None of the values below was calculated or measured; each is a machine-learned estimate of what the named method would yield. Some random noise has been added.

The table lists the estimated HSE06 pair binding energy (neutral charge states, negative if unbound) for Sn on the Ge sublattice adjacent to a single Ge vacancy in GeO2 (P42/mnm) as 0.3 eV.
In estimated HSE06, the binding energy associated with an extra Hf atom between lattice sites immediately neighbouring O at a site normally held by P in GaP (F-43m) (remark: all defects neutral) is about 1.6 eV.
Evaluating the binding energy (energy released when two neutral defects form a neutral pair) for a vacancy on the Sr sublattice as a nearest neighbour of B substituting for Ti in tetragonal SrTiO3 with estimated HSE06 gives about -0.4 eV.
The estimated HSE06 data give the binding energy (neutral pair relative to its separate neutral parts, positive if bound) for Cl at a site normally held by As immediately neighbouring one Mn atom in an interstitial position in BAs (F-43m) as 1.59 eV.
The table lists the estimated HSE06 pair binding strength (energy by which the neutral pair lies below its separate neutral constituents) for a complex of substitutional Sr on the In site and the Ag_i defect at nearest-neighbour separation in crystalline InGaZnO4, with Ga and Zn ordered in rows as 2.9 eV.
The estimated HSE06 pair binding energy (energy of the isolated neutral defects minus that of the neutral pair) for one Cr atom in place of a host Si atom directly beside Mg on the Zr sublattice in zircon, ZrSiO4 is 2.65 eV.
In this work, the binding energy for the nearest-neighbour configuration of one W atom in place of a host Zn atom and the Bi_S substitutional defect in ZnS (remark: all defects neutral) at the estimated HSE06 level is 4.0 eV.
In the estimated HSE06 description of a single Cl interstitial next to N occupying one C site in C, the association energy (energy released on pairing, with all species neutral) is about 7.2 eV.
